Surrogate-model predictions

beta-Si3N4, V_N–Hf_Si pair
functional: surrogate HSE06
remark: shallow levels aren't counted
(0/+1) defect level above the top of the valence band: 2.33 eV

4H-SiC, C_i–Re_Si pair
functional: surrogate HSE06
binding energy Eb (isolated defects minus complex) for Re_Si⁰ + C_i⁻¹ → (Re_Si–C_i)⁻¹: 2.83 eV

beta-Ga2O3, Mo_Ga–Mg_Ga pair
functional: ML-HSE06
binding energy Eb (isolated defects minus complex) for Fermi energy at the conduction band edge: 0.02 eV

alpha-Al2O3, Co_i–La_Al pair
functional: surrogate HSE06
remark: shallow levels aren't counted
(−2/−1) defect level below the bottom of the conduction band: 0.02 eV

GaN, V_N–Y_Ga pair
functional: ML-HSE06
binding energy Eb (isolated defects minus complex) for Y_Ga⁰ + V_N⁻¹ → (Y_Ga–V_N)⁻¹: 0.94 eV

Ge, diffusion of Ge-site Sn via Ge vacancies, net charge 0
functional: surrogate r2SCAN
migration barrier: 1.08 eV

AlN, Fe_Al–As_Al pair
functional: estimated HSE06
binding energy Eb (isolated defects minus complex) for neutral pair from neutral constituents: 0.65 eV

CuAu-type In0.5Ga0.5As, Ti_Ga–Ba_In pair, alloy in an ordered configuration
functional: ML-estimated HSE06
binding energy Eb (isolated defects minus complex) for Ba_In⁻¹ + Ti_Ga⁺¹ → (Ba_In–Ti_Ga)⁰: 0.34 eV

monoclinic ZrO2 (space group P21/c), Ga on O's site next to Y on Zr's site
functional: surrogate HSE06
remark: shallow levels aren't counted
(0/+2) defect level below the bottom of the conduction band: 2.25 eV

h-BN, O_N–Ba_B pair
functional: ML-predicted HSE06
binding energy Eb (isolated defects minus complex) for Ba_B⁻¹ + O_N⁺¹ → (Ba_B–O_N)⁰: 3.7 eV

α-quartz GeO2 (space group P3_121), Si_O–C_O pair
functional: ML-estimated HSE06
remark: shallow levels aren't counted
(+2/+3) defect level above the top of the valence band: 1.1 eV

2H-MoS2 (space group P63/mmc), P on S's site next to Sn on Mo's site
functional: ML-estimated HSE06
binding energy Eb (isolated defects minus complex) for P_S⁻¹ + Sn_Mo⁰ → (P_S–Sn_Mo)⁻¹: 0.31 eV

Si, Zn_Si–Be_Si pair
functional: ML-predicted HSE06
remark: shallow levels aren't counted
(−2/−1) defect level above the top of the valence band: 0.58 eV

2H-WSe2, Mg_W–Ge_W pair
functional: estimated HSE06
binding energy Eb (isolated defects minus complex) for Ge_W⁻¹ + Mg_W⁻² → (Ge_W–Mg_W)⁻³: -0.45 eV

BeO (space group P63mc), Ta migration by the interstitial mechanism, wurtzite, charge +3
functional: surrogate r2SCAN
migration barrier: 2.27 eV

ZnO, Be_Zn–Ag_Zn pair
functional: ML-predicted HSE06
binding energy Eb (isolated defects minus complex) for Fermi energy at mid-gap: 0.2 eV

zinc-blende ZnS (space group F-43m), Lu on Zn's site next to Nb on Zn's site
functional: ML-predicted HSE06
binding energy Eb (isolated defects minus complex) for neutral pair from neutral constituents: 0.9 eV

monoclinic HfO2 (space group P2_1/c), N_i–Cu_i pair
functional: ML-HSE06
remark: shallow levels aren't counted
(0/+1) defect level above the top of the valence band: 2.53 eV

cubic BAs, K_i–V_As pair
functional: estimated HSE06
binding energy Eb (isolated defects minus complex) for V_As⁻¹ + K_i⁺¹ → (V_As–K_i)⁰: 1.76 eV

diamond-cubic C (space group Fd-3m), Mo hopping between interstitial positions, doubly positive
functional: ML-predicted r2SCAN
migration barrier: 3.37 eV

CaF2 (space group Fm-3m), N_F–Ca_F pair
functional: estimated HSE06
binding energy Eb (isolated defects minus complex) for Ca_F⁺³ + N_F⁻¹ → (Ca_F–N_F)⁺²: 3.54 eV

hexagonal La2O3 (space group P-3m1), Co_i–F_O pair
functional: ML-HSE06
binding energy Eb (isolated defects minus complex) for F_O⁺¹ + Co_i⁺¹ → (F_O–Co_i)⁺²: -0.04 eV

ordered Hf0.5Zr0.5O2 (space group Pc), Zn_Zr–Y_Zr pair, alloy in an ordered configuration
functional: ML-estimated HSE06
binding energy Eb (isolated defects minus complex) for Y_Zr⁻¹ + Zn_Zr⁺¹ → (Y_Zr–Zn_Zr)⁰: 0.81 eV

InP, C hopping between interstitial positions, doubly negative
functional: surrogate r2SCAN
migration barrier: 1.29 eV

zinc-blende GaAs (space group F-43m), Cd on Ga's site next to Si on Ga's site
functional: estimated HSE06
binding energy Eb (isolated defects minus complex) for Cd_Ga⁻¹ + Si_Ga⁺¹ → (Cd_Ga–Si_Ga)⁰: 0.34 eV

GaP, Hf_Ga–As_Ga pair
functional: surrogate HSE06
remark: shallow levels aren't counted
(0/+1) defect level above the top of the valence band: 2.23 eV

Si2N2O (space group Cmc21), Ba on Si's site next to F on N's site
functional: ML-HSE06
remark: shallow levels aren't counted
(0/+1) defect level below the bottom of the conduction band: 4.95 eV

quartz (SiO2) (space group P3_221), Zn_Si–Sr_Si pair
functional: ML-predicted HSE06
remark: shallow levels aren't counted
(−1/0) defect level above the top of the valence band: 2.73 eV

HfSiO4 (space group I41/amd), vacancy of Hf next to a vacancy of O
functional: ML-predicted HSE06
binding energy Eb (isolated defects minus complex) for V_Hf⁻⁴ + V_O⁰ → (V_Hf–V_O)⁻⁴: 0.52 eV

cubic Sc2O3 (space group Ia-3), F_i–Cl_i pair
functional: ML-estimated HSE06
binding energy Eb (isolated defects minus complex) for Cl_i⁺¹ + F_i⁰ → (Cl_i–F_i)⁺¹: 0.93 eV

bixbyite In2O3 (space group Ia-3), Te_O–N_O pair
functional: estimated HSE06
remark: shallow levels aren't counted
(+1/+2) defect level above the top of the valence band: 1.3 eV